Machine-learning estimates for possibly hypothetical materials (not first-principles results).

With ML-DFT (r2SCAN), we obtain for Hg2IrO5 [Pnma] a Young's modulus of 87 GPa.
Calculations on CaLaY2 [R3m] with ML-DFT (r2SCAN) (remark: probably metallic, and in good metals electrons carry most of the heat) yield a minimum lattice thermal conductivity of 0.397 W/(m K).
With ML-DFT (r2SCAN), we obtain for Zr4Ti2NiC2 [P4/mmm] a spin polarisation of current of 1 %.
Calculations on Mg8V14Ga3Ir21 [R-3] with ML-DFT (r2SCAN) yield a states at Fermi level of 0.414 per eV per atom.
With ML-DFT (r2SCAN), we obtain for a neutral N vacancy in ScMnN2 [I41/amd] a change of the net moment by a vacancy of 0.396 μB.
Calculations on NiPdAs4O8 [P-4b2] with ML-r2SCAN+U yield an estimated least direct gap of 1.45 eV.
With ML-DFT (r2SCAN), we obtain for Sc3Sb2Se [P63/mmc] a Young's modulus of 114 GPa.
Calculations on ordered MgIn0.75Ga0.25 [P4/mmm] with ML-DFT (r2SCAN) yield a plasmonic quality −ε1/ε2 at 633 nm of 1.02.
Calculations on Cu2FeTaO6 [P1] with ML-r2SCAN+U shifted to the HSE06 gap yield an estimated onset above band gap of 0.103 eV.
Calculations on Ag20Sb3Te2Se10S15 [I4/m] with ML-DFT (r2SCAN) yield an interband ε2 (2 eV) of 5.87.
With ML-DFT (r2SCAN), we obtain for LaScO3 [Pnma] a highest polar longitudinal frequency of 667 cm-1.
Calculations on Cs2CdO2 [C2/m] with ML-DFT (r2SCAN) yield a vibrational free energy (1000 K) of -469 meV/atom.